{"compound": "Ca2Mn4AlTe3O18(11-3) surface", "space_group": "P2_1/c, monoclinic", "method": "ML-r²SCAN+rVV10", "surface energy [J/m²]": 1.18}
{"compound": "Mg5Au2", "space_group": "C2/c", "system": "(30-1) surface", "method": "ML-r²SCAN", "surface energy [J/m²]": 0.90}